Calculated results with some random noise added

Crystal & Space group & System & Theory & Remark & Result \\
\hline
hexagonal gallium nitride & - & B–vacancy defect pair (B$_\text{Ga}$–V$_\text{Ga}$) & approximate HSE & B_Ga–v_Ga can rearrange into a lower defect & binding energy (positive if they attract) (between neutral defects) 0.74 eV \\
α-alumina & R$\bar{3}$c & Cl–Y defect pair (Cl$_\text{O}$–Y$_\text{Al}$) & approximate HSE & the host may rearrange around Cl_O–Y_Al(-1) & transition level above valence band (+1/-1) 7.78 eV \\
monoclinic HfO2 & P21/c & Mg on Hf's site next to Zr on Hf's site & approximate HSE & - & binding energy (positive if they attract) (Mg_Hf(-2) + Zr_Hf(0) → Mg_Hf–Zr_Hf(-2)) 0.12 eV \\
ordered Hf$_{0.5}$Zr$_{0.5}$O$_2$ & Pc & Al–N defect pair (Al$_\text{Hf}$–N$_\text{O}$), long-range-ordered alloy & approximate HSE & - & transition level above valence band (+3/+1) 2.37 eV \\
indium oxide & Ia$\bar{3}$ & migration of the N interstitial, bixbyite, q = +3 & approximate r²SCAN & - & migration barrier (in all three dimensions) 1.08 eV \\